Values estimated by a neural network for materials that may not exist.

ML-r2SCAN+rVV10 shifted to the HSE06 gap gives Ta2SiO7 [Cccm] a Abbe number of 31.7.
ML-DFT-r2SCAN gives Sr2PN3 [Cmce] a bulk over shear modulus of 1.77.
ML-DFT-r2SCAN gives Cu2B2C3S [P212121] an electron polaron binding of 12 meV.
ML-r2SCAN shifted to the HSE06 gap gives Ca2NAt [R-3m] a Abbe number of 10.0.
ML-r2SCAN+rVV10 gives ordered CuInSe0.5S1.5 [Cmmm] an estimated least direct gap of 0.25 eV.
ML-DFT-HSE06 gives Bi3AlO6 [Cmc21] a refractive index of 2.26.
ML-DFT-PBEsol gives Sc3P [Pnma] a Young's modulus of 119 GPa.
ML-DFT-r2SCAN gives SmPdP2 [I4/mmm] a Debye temperature of 341 K.
ML-DFT-r2SCAN gives IrGe6 [Fm-3m] a wavelength (dip in reflectance) of 538 nm.
ML-r2SCAN+U+rVV10 and HSE06 gives Sr3Cr2O5Br2 [I4/mmm] a total infrared intensity of 8229 km/mol.
ML-DFT-r2SCAN gives Sc5Cu4Ga [P4/mmm] an elastic constant (C33) of 136 GPa.
ML-r2SCAN+U and HSE06 predicts that Cd7Mn(GaO3)6 [R-3] has an electronic polarisability of 45.0 Å³ per formula unit.
ML-r2SCAN shifted to the HSE06 gap gives Fe3BiO7 [Cmcm] a refractive index at 589 nm of 2.87.
ML-DFT-HSE06 predicts that BaHg2SnSe3S [P1] has an estimated band gap with spin-orbit coupling of 1.61 eV.
ML-DFT-r2SCAN predicts that LaPd6Ga12 [R-3m] has an interband ε2 (1 eV) of 49.8.
ML-r2SCAN with HSE06 band edges predicts that LaSi on SiGe(001) (remark: this method failed a lab check) has a hole barrier of 0.58 eV.
ML-r2SCAN+rVV10 predicts that Ba4Sb2O [I-42d] has a mean phonon frequency of 102 cm-1.
ML-r2SCAN+rVV10 predicts that NdMg2SbO6 [R3] has a density of 5.68 g/cm³.
ML-DFT-r2SCAN predicts that Mn7Si2Ag2Os7C2 [P4/mmm] has an interband ε2 (3 eV) of 19.4.
ML-DFT-r2SCAN gives Zr2Ag2Al [Immm] an absorption of a small sphere in water (400 to 700 nm) of 19.7 μm²/μm³.
ML-r2SCAN+rVV10 predicts that CuBi4S3 [Pmmn] has a reflectance (650 nm) of 44.4 %.
ML-DFT-r2SCAN gives Co2SiN3 [Cmc21] a cohesive energy of 5.13 eV/atom.
ML-DFT-r2SCAN predicts that Y9Zn3Ni10Pd6 [Imm2] has an interband ε2 (5 eV) of 5.89.
ML-r2SCAN + spin-orbit coupling predicts that Tl3Ag3B2Se6 [P1] has a conduction spin splitting of 83.6 meV.